amorphous Si59Al36Sb5 oxide
functional: ML-r2SCAN+rVV10
remark: a learned potential made the glass
avg. bond length: 1.698 angstrom

amorphous Al oxynitride with 5% N
functional: ML-r2SCAN+rVV10
remark: a learned potential made the glass
avg. bond length: 1.810 angstrom

Te₀.₅₄Ta₀.₄₆O₂.₂₃ glass
functional: ML-r2SCAN+rVV10
remark: a learned potential made the glass
avg. bond length: 1.957 angstrom

Al₀.₄₅Zr₀.₃₃La₀.₂₂O₁.₆₆ glass
functional: ML-r2SCAN+rVV10
remark: a learned potential made the glass
avg. bond length: 2.121 angstrom

Te₀.₆₄S₀.₂₄Zn₀.₁₂ glass
functional: ML-r2SCAN+rVV10
remark: a learned potential made the glass
avg. bond length: 2.615 angstrom

Pd₀.₅₄B₀.₂₈C₀.₁₃H₀.₀₅ glass (density 2.965 g/cm³)
functional: ML-r2SCAN+rVV10
remark: a learned potential made the glass
avg. bond length: 2.003 angstrom

Te₀.₈₁W₀.₁₁Se₀.₀₈ glass
functional: ML-r2SCAN+rVV10
remark: a learned potential made the glass
avg. bond length: 2.744 angstrom

Ti₀.₆Ta₀.₁₉Nb₀.₁₄Zr₀.₀₇O₂.₁₇ glass
functional: ML-r2SCAN+rVV10
remark: a learned potential made the glass
avg. bond length: 1.963 angstrom

amorphous Mo79Zn15Ti6 oxide
functional: ML-r2SCAN+rVV10
remark: a learned potential made the glass
avg. bond length: 1.893 angstrom

glassy W₀.₅₉Mo₀.₃₅Al₀.₀₆
functional: ML-r²SCAN
remark: a learned potential made the glass
avg. bond length: 2.880 angstrom

Sn₀.₅₉In₀.₃₄Al₀.₀₇O₁.₇₉ glass
functional: ML-r2SCAN+rVV10
remark: a learned potential made the glass
avg. bond length: 2.085 angstrom

amorphous Zr79La21 oxide
functional: ML-r2SCAN+rVV10
remark: a learned potential made the glass
avg. bond length: 2.218 angstrom